Estimates, from a fitted model

For each compound: ML-estimated formation enthalpy [eV/atom]; ML-estimated volume per atom [Å³]
K2Pt3Se4 = -0.70 26
Zr0.85H0.15N0.56 = -1.57 13.1
lanthanum aluminum oxide (La₄Al₂O₉) = -3.71 15.7
Cl2 O5 = -0.03 15.9
orthorhombic MgFe₂Cu intermetallic (#63) = 0.04 13.7
Rb₁.₉Cs₀.₁TeBr₆ = -1.17 35
B2 N1 = -0.68 8.2
Ag2BaP4O12 = -2.31 13.8
Eu₅Hg₃ intermetallic = -0.50 34
RbCoF4 = -2.52 15.0
GdNb₂ intermetallic = -0.02 22
Br1 Cl1 Sn1 = -1.00 29
Cu₃Sn₄ intermetallic = -0.06 19.7
Cl2 H2 Ni1 O1 = -1.04 14.1
zirconium oxide (Zr₃O₂) = -2.36 14.4
CsBS2 = -1.04 29